Estimated by a model fitted to DFT

* P$\bar{3}$m1 Sc$_2$C(0001)/P$\bar{3}$m1 NiTe$_2$(0001): ML-r2SCAN+rVV10 work of separation per unit area 2.4 J/m²
* Fe(110)/S-terminated 211 MAX-structured Ti$_2$SC(0001) interface: ML-r2SCAN+rVV10 (remark: this method has passed no lab check, and failed one on pairs that react) interface separation energy 2.6 J/m²
* P$\bar{3}$m1 Zr$_5$Te$_6$(11$\bar{2}$0)/Ama2 Sr$_2$SnS$_4$(100): ML-r2SCAN+rVV10 (remark: this method failed a lab check: work of separation) work of separation per unit area 1 J/m²
* P212121 As2O5(100) on Pnnm FeAs2(101): ML-r2SCAN+rVV10 work of separation per unit area 1.8 J/m²
* P2$_1$2$_1$2$_1$ KAs(001)/Cmce P(010): ML-r2SCAN+rVV10 work of separation per unit area 0.4 J/m²
* P2$_1$/m MoTe$_2$(001)/C2/c ZnSiO$_3$(110): ML-r2SCAN+rVV10 (remark: this method failed a lab check: work of separation) work of separation per unit area 0.4 J/m²
* Pnnm PtGe$_2$(110)/I4$_1$/amd WB(001): ML-r2SCAN+rVV10 work of separation per unit area 2 J/m²
* Pnma Cr$_3$C(010)/Im$\bar{3}$m Li(110): ML-r2SCAN+rVV10 work of separation per unit area 2.4 J/m²
* Pa-3 PdSb2(110) on P21/m ZrS3(001): ML-r2SCAN+rVV10 (remark: this method failed a lab check: work of separation) work of separation per unit area 0.5 J/m²
* Ta(110)/rutile-structured IrO$_2$(100) interface: ML-r2SCAN+rVV10 (remark: this method has passed no lab check, and failed one on pairs that react) interface separation energy 5.5 J/m²
* Fm$\bar{3}$m HfC(100)/Pna2$_1$ CdP$_2$(010): ML-r2SCAN+rVV10 (remark: this method failed a lab check: work of separation) work of separation per unit area 0.7 J/m²
* Pm$\bar{3}$m LaPb$_3$(110)/Cmcm TiSi$_2$(021): ML-r2SCAN+rVV10 work of separation per unit area 1.7 J/m²
* Fm$\bar{3}$m Cu(100)/Fd$\bar{3}$m LaNi$_2$(100): ML-r2SCAN+rVV10 work of separation per unit area 3.3 J/m²
* Ba(110)/rock salt-structured HfN(110) interface: ML-r2SCAN+rVV10 (remark: this method has passed no lab check, and failed one on pairs that react) interface separation energy 2.1 J/m²
* P-62m TaN(10-11) on Pbcn Mo2C(101): ML-r2SCAN+rVV10 work of separation per unit area 3.7 J/m²
* Sc(0001)/GeO$_2$(100) (rutile type) interface: ML-r2SCAN+rVV10 (remark: this method failed a lab check: a work of adhesion's change between two substrates) interface separation energy 6.3 J/m²